Surrogate-model predictions

- beta-Ga2O3 in C2/m, Fe on Ga's site next to Hf on Ga's site: ML-HSE06 pair binding energy ((Fe_Ga–Hf_Ga)^• formed from Fe_Ga^× + Hf_Ga^•, > 0 is attractive) 0.06 eV
- diamond cubic Si in Fd-3m, Cl on Si's site next to interstitial Cu: ML-estimated HSE06 pair binding energy (E_F at the VBM, > 0 is attractive) -0.31 eV
- bixbyite indium oxide in Ia-3, carbon–boron complex (C_i–B_In): surrogate HSE06 pair binding energy (neutral pair from neutral constituents, > 0 is attractive) 1.99 eV
- 4H-silicon carbide, nitrogen–aluminum complex (N_C–Al_Si): estimated HSE06 pair binding energy (E_F at the CBM, > 0 is attractive) 0.96 eV
- sphalerite zinc selenide, lithium–beryllium complex (Li_i–Be_i): estimated HSE06 pair binding energy ((Be_i–Li_i)^••• formed from Be_i^•• + Li_i^•, > 0 is attractive) -0.7 eV
- hafnon (hafnium silicate), arsenic–aluminum complex (As_Hf–Al_Si): ML-predicted HSE06 pair binding energy ((Al_Si–As_Hf)^• formed from Al_Si^× + As_Hf^•, > 0 is attractive) 0.54 eV
- monoclinic hafnium oxide, tungsten–tantalum complex (W_Hf–Ta_Hf): estimated HSE06 pair binding energy ((Ta_Hf–W_Hf)^• formed from Ta_Hf^• + W_Hf^×, > 0 is attractive) 0.06 eV
- rhombohedral LaAlO3 in R-3c, Ga on Al's site next to interstitial H: ML-HSE06 pair binding energy (neutral pair from neutral constituents, > 0 is attractive) 0.14 eV